compound & symmetry & system & functional & ionisation energy [eV] \\
\hline
(20-1) Sr2Zr6O13 surface & C2/m, No. 12 & from the bulk band edges & ML-r²SCAN+U & 3.2 \\